Surrogate-model predictions

Compound, Theory, Remark, Result
Co(0001)/Ta2Si(112) interface, surrogate r2SCAN+rVV10, "this method has passed no lab check, and failed one on pairs that react", work of separation (WoS) 4.44 J/m²
film of P63mc PbI2(0001) on P21212 As2SO6(001), surrogate r2SCAN+rVV10, -, work of interfacial separation 0.16 J/m²
film of Fm-3m Co2MnGa(100) on I4mm Pb2ZrTiO6(100) [perovskite (110)], surrogate r2SCAN+rVV10, this method failed a lab check: work of separation, work of interfacial separation 2.08 J/m²
film of Pnma FeB(001) on C2/m Al2O3(100), surrogate r2SCAN+rVV10, this method failed a lab check: work of separation, work of interfacial separation 0.93 J/m²